Machine-learning estimates, not calculations

* GaN, Sr_{Ga}–Gaᵢ: surrogate DFT-HSE06 binding energy Eb (EF at the VBM, positive means attraction) 1.95 eV
* bixbyite In₂O₃, F_{O}–S_{O}: ML-estimated DFT-HSE06 binding energy Eb ((F_{O}-S_{O})[+5] formed from F_{O}[+1] + S_{O}[+4], positive means attraction) -1.01 eV
* cubic O₃Y₂ (Ia-3), V_{O}–Liᵢ: ML-predicted DFT-HSE06 binding energy Eb ((V_{O}-Liᵢ)[+2] formed from V_{O}[+1] + Liᵢ[+1], positive means attraction) -0.24 eV
* 2H-WS2 (P63/mmc), P on W's site next to Si on W's site: surrogate DFT-HSE06 binding energy Eb (neutral defects, positive means attraction) 0.21 eV
* baddeleyite (O₂Zr), K_{Zr}–Se_{O}: estimated DFT-HSE06 (remark: shallow levels aren't counted) charge-state transition level (−1/−3) referenced to the VBM 2.53 eV
* AlN, Na_{Al}–Nb_{Al}: surrogate DFT-HSE06 binding energy Eb ((Na_{Al}-Nb_{Al})[0] formed from Na_{Al}[−2] + Nb_{Al}[+2], positive means attraction) 2.27 eV
* monoclinic HfO₂, B_{Hf}–Fᵢ: surrogate DFT-HSE06 binding energy Eb ((B_{Hf}-Fᵢ)[0] formed from B_{Hf}[0] + Fᵢ[0], positive means attraction) 1.84 eV
* MgO, vacancy-mediated Se diffusion on the O sublattice, neutral charge state: ML-estimated DFT-r2SCAN migration barrier 4.91 eV
* beta-N₄Si₃, Sn_{Si}–Crᵢ: ML-estimated DFT-HSE06 (remark: shallow levels aren't counted) charge-state transition level (+1/0) referenced to the VBM 3.06 eV
* rhombohedral AlLaO₃, S dopant on an O site paired with vanadium at an interstitial site: ML-DFT-HSE06 binding energy Eb (EF at the VBM, positive means attraction) -3.23 eV
* TeZn, P_{Te}–Crᵢ: ML-estimated DFT-HSE06 binding energy Eb ((P_{Te}-Crᵢ)[+1] formed from P_{Te}[−1] + Crᵢ[+2], positive means attraction) 1 eV
* rutile O₂Sn (P4₂/mnm), Ca_{Sn}–Ga_{Sn}: ML-predicted DFT-HSE06 binding energy Eb ((Ca_{Sn}-Ga_{Sn})[0] formed from Ca_{Sn}[0] + Ga_{Sn}[0], positive means attraction) 1.13 eV